Rough figures, taken from calculations and perturbed at random.

The value we adopt for the approximate r2SCAN+rVV10 with HSE06 band edges conduction offset (film less substrate) of I4/mmm SnF4(001) on I41/a BaMoO4(001) is -4.91 eV.
The table lists the approximate DFT (r2SCAN) segregation energy (from the interior of Al0.25Ga0.75As) for Ge substituting for Al or Ga at the Al$_{0.25}$Ga$_{0.75}$As/GaAs(001) interface (2D concentration of 0.78×10¹⁴ atoms per cm²) as about 0.0 eV.
For a complex of a Sr-for-La substitution and a Zr-for-La substitution in hexagonal La$_2$O$_3$ (P$\bar{3}$m1, #164) (remark: the host may rearrange around Sr_La–Zr_La(-1); a level of Zr_La(0) may be missing), we find the approximate PBE0 binding energy (positive if they attract) (Sr_La(-1) + Zr_La(0) → Sr_La–Zr_La(-1)) to be -0.2 eV.
The conduction offset (film less substrate) obtained with approximate r2SCAN+rVV10 with HSE06 band edges for a film of orthorhombic YF$_3$(010) on cubic SnF$_3$(110) is about 3.43 eV.
The approximate r2SCAN (VASP, on a learned potential's structure, coarse mesh) number for the segregation energy per defect of a Σ11(113) grain boundary in iridium with phosphorus replacing the host atom at the most spacious site is about -1.92 eV.
At the approximate r2SCAN+rVV10 with HSE06 band edges level, the hole barrier for Fm-3m HfN(100) on R-3m RbTbS2(10-11) (remark: this method failed a lab check: a barrier's change between two metals on one substrate; 4f levels left out) is 2.19 eV.
The approximate DFT (r2SCAN) data give the migration barrier (in all three dimensions) for interstitial Mn diffusion in diamond-cubic Si (Fd$\bar{3}$m, #227, singly positive, unpaired electrons: 4) as about 0.49 eV.
Question: For a complex of a N-for-O substitution and H in an interstitial position in monoclinic HfO$_2$ (P2$_1$/c, #14), what is the binding energy (positive if they attract) (N_O(+1) + H_i(+1) → N_O–H_i(+2)) in approximate hybrid DFT (HSE06)? Answer: 0.6 eV.
Checked the approximate DFT (r2SCAN) segregation energy at the deepest site for the Sb impurity in Ti at T = 450 K and got -0.6 eV.
